Q: What does ML-r²SCAN give for Mg2PtIn2 in C2/m?
A: The resistivity times mean free path is 13.3 ×10⁻¹⁶ Ω m².

Q: What does ML-r²SCAN+rVV10 give for CrSe2 in P63mc?
A: The resistivity times mean free path is 28.3 ×10⁻¹⁶ Ω m².